Estimated by a model fitted to DFT

Compound; Symmetry; System; Method; Result
beta-Si3N4; P63/m; C on Si's site next to interstitial Na; ML-predicted HSE06 hybrid DFT; binding energy of the complex (positive means attraction) for C(Si)′′ + Na(i)′ → (C(Si)-Na(i))′′′ 2.91 eV
alpha-Al2O3; -; W-Ca pair (WAl–CaAl); surrogate HSE06 hybrid DFT; binding energy of the complex (positive means attraction) for Ca(Al)′ + W(Al)× → (Ca(Al)-W(Al))′ 0.17 eV
rutile TiO2; P42/mnm, #136; Ni-C pair (Ni(i)–C(O)); ML-estimated HSE06 hybrid DFT; binding energy of the complex (positive means attraction) for C(O)′′ + Ni(i)× → (C(O)-Ni(i))′′ 0.52 eV
C; Fd-3m; As on C's site next to interstitial Cl; surrogate HSE06 hybrid DFT; binding energy of the complex (positive means attraction) for As(C)× + Cl(i)′ → (As(C)-Cl(i))′ 1.72 eV
cubic CaF2; Fm-3m, #225; P-Ge pair (PF–GeCa); estimated HSE06 hybrid DFT; binding energy of the complex (positive means attraction) for Ge(Ca)•• + P(F)•••• → (Ge(Ca)-P(F))•••••• -0.53 eV
AlN; -; Na-Ge pair (NaAl–GeAl); ML-estimated HSE06 hybrid DFT; binding energy of the complex (positive means attraction) for Ge(Al)• + Na(Al)• → (Ge(Al)-Na(Al))•• -0.11 eV
h-BN; P63/mmc; As on B's site next to C on N's site; estimated HSE06 hybrid DFT; binding energy of the complex (positive means attraction) for As(B)• + C(N)′ → (As(B)-C(N))× 2.39 eV
hexagonal La2O3; -; Si-K pair (SiLa–KLa); ML-predicted HSE06 hybrid DFT; binding energy of the complex (positive means attraction) for K(La)× + Si(La)• → (K(La)-Si(La))• 0.9 eV